These calculated values have been blurred a little, so none is exact.

The E_seg at the most stable site for Os solute in Ag at 450 K, according to approximate r²SCAN, is -0.3 eV.
Applied to C diffusing interstitially in polar orthorhombic hafnia (Pca21, #29, 4+ charge state), approximate HSE06 gives the migration energy (Em) parallel to [0 0 1] as about 1.3 eV.
For TiZn2 deposited on β-Ga2O3(-201) (remark: this method failed its lab check), the p-SBH at the approximate r2SCAN with HSE06 band edges level of theory is 4.8 eV.
We report the approximate r²SCAN energy of the lowest-lying structure found with net charge -1 and pair distance 4.54 Å, referenced to the closest pair for the Sc_Hf–Zr_Hf center in m-hafnia as about 0.1 eV.
The activation barrier for migration along the (2 0 1) plane (upper bound) for Ag diffusing interstitially in θ-aluminum oxide (C2/m, #12, 1+ charge state) (remark: The lowest form's or the saddle's largest moves, in the smaller cell and then in HSE06, add up to over 0.8 Å, so HSE06's value is less sure), according to approximate r²SCAN, is about 2.7 eV.
For the binding energy of the complex for Al_Hf^0 + Mg_Hf^0 -> (Al_Hf–Mg_Hf)^0 (energy released on pairing) for Al on Hf's site next to Mg on Hf's site in HfO2 (Pca21) (remark: the host may rearrange around Al_Hf–Mg_Hf(0); the host may rearrange around Mg_Hf(0)), the approximate HSE06 value is 1.23 eV.
[approximate r²SCAN] The VBM of In0.5Al0.5As relative to InP for the interface of In0.5Al0.5As on InP(001) is about 0.08 eV.
The table lists the approximate r2SCAN with HSE06 band edges p-SBH for IrSi deposited on AlN(10-10) (remark: this method failed its lab check) as 3.14 eV.
In the approximate r2SCAN (VASP, relaxed) description of B-doped a-Ti0.50(Si,Ge)0.50/Si0.5Ge0.5 contact sample 3 (dopant on Si site 1, plane 4, coordination: 1 Ge + 3 Si), the n-SBH change is about 0.5 eV.
The predicted binding energy of the complex for neutral pair from neutral constituents (energy released on pairing) for the C_N–F_i center in wurtzite gallium(III) nitride (P63mc, #186) (remark: C_N–F_i can rearrange into a lower defect; F_i can rearrange into a lower defect), using approximate HSE06, is about 2.1 eV.
The approximate PBE0 data give the acceptor ionization energy (0/−1) for B on Si's site next to Y on Hf's site in HfSiO4 (I41/amd) as 2.0 eV.
For the N_O–Sr_Hf center in ferroelectric orthorhombic hafnia, the binding energy of the complex for N_O^+3 + Sr_Hf^-1 -> (N_O–Sr_Hf)^+2 (energy released on pairing) expected from approximate r²SCAN is about 1.92 eV.
The approximate r²SCAN functional places the 3D migration barrier for P diffusing interstitially in zinc blende cadmium telluride (F-43m, #216, 1- charge state) (remark: In r2SCAN, at the highest saddle, a mostly filled level lies 0.28 eV above the host's conduction edge, so with that method's gap the defect may not hold this charge there) at about 0.97 eV.
For the Ga_Al–V_Al center in theta-aluminum oxide, we find the approximate HSE06 binding energy of the complex for neutral pair from neutral constituents (energy released on pairing) to be about -0.31 eV.
The segregation energy per defect obtained with approximate r²SCAN for an Ir Σ3(112) grain boundary with B at interstitial site 1 (2-fold supercell) is -1.40 eV.
Note on Cs2PtC2(11-20) grown on Ca2Sn(100): work of separation with approximate r2SCAN+rVV10 is 1.3 J m⁻².
